Estimates for ideal, clean interfaces

Compound  Method  Remark  Ideal work of separation (W_sep) [J/m²]
Re(10-10)/TiS2(0001) interface  surrogate r2SCAN+rVV10  this method failed a lab check: work of separation  2.26